Learned estimates of DFT results (not simulated directly).

Ba3Ca2MgNi6 (space group P42/mnm) by ML-r2SCAN -> unscreened Drude plasma frequency ħω_p 2.06 eV